## trichromium silicide (100)/Mo3Al2C(100) interface
ML-r²SCAN+rVV10 results
remark: this method failed a lab check
ideal work of separation: 4.69 J m-2

## iridium triarsenide (110)/GST124(0001) interface
ML-r²SCAN+rVV10 results
remark: this method failed a lab check
ideal work of separation: 0.80 J m-2

## 1T'-MoTe2(001)/triiron aluminide (110) interface
ML-r²SCAN+rVV10 results
remark: this method failed a lab check
ideal work of separation: 1.33 J m-2

## zinc fluoride (100)/praseodymium(0001) interface
ML-r²SCAN+rVV10 results
remark: this method failed a lab check
ideal work of separation: 2.98 J m-2

## tetragonal molybdenum dioxide (101)/InSiTe3(0001) interface
ML-r²SCAN+rVV10 results
remark: this method failed a lab check
ideal work of separation: 0.63 J m-2

## rubidium bromide (100)/lanthanum nitride (100) interface
ML-r²SCAN+rVV10 results
remark: this method failed a lab check
ideal work of separation: 0.29 J m-2

## PdGa(110)/SrMg2N2(10-11) interface, coincidence cell 2
ML-r²SCAN+rVV10 results
remark: this method failed a lab check
ideal work of separation: 1.42 J m-2

## aluminum nitride (10-10)/NbRu(101) interface
ML-r²SCAN+rVV10 results
remark: this method failed a lab check
ideal work of separation: 3.15 J m-2

## Cs2HgO2(001)/zirconium monotelluride (10-10) interface
ML-r²SCAN+rVV10 results
remark: this method failed a lab check
ideal work of separation: 0.27 J m-2

## calcium cyanamide (01-12)/manganese dioxide (110) interface
ML-r²SCAN+rVV10 results
remark: this method failed a lab check
ideal work of separation: 1.03 J m-2

## Ca2PI(10-14)/molybdenum trioxide (100) interface
ML-r²SCAN+rVV10 results
remark: this method failed a lab check
ideal work of separation: 0.78 J m-2

## Cmcm AgCuS(010) on C2/m Y2Si2O7(110)
ML-r²SCAN+rVV10 results
remark: this method failed a lab check
ideal work of separation: 0.51 J m-2

## chromium monoboride (010)/cadmium tin phosphide (100) interface
ML-r²SCAN+rVV10 results
remark: this method failed a lab check
ideal work of separation: 2.93 J m-2

## tin(IV) fluoride (001)/silicon(100) interface
ML-r²SCAN+rVV10 results
remark: this method failed a lab check
ideal work of separation: 1.42 J m-2

## Pm-3m Ba3SnO(100) on Fm-3m Au(111)
ML-r²SCAN+rVV10 results
remark: this method failed a lab check
ideal work of separation: 1.99 J m-2

## bismuth(01-12)/strontium sulfide (100) interface
ML-r²SCAN+rVV10 results
remark: this method failed a lab check
ideal work of separation: 0.38 J m-2